A fitted model's guesses for possibly hypothetical materials.

We ran ML-DFT (r2SCAN) on Ra2Mg(BO3)2 (R-3m) and found that its bulk elastic modulus is 93 GPa. When Cu<sub>9</sub>Sc<sub>3</sub>Y<sub>2</sub>Ca (P-6m2) is calculated with ML-DFT (r2SCAN), the bulk elastic modulus is 77 GPa.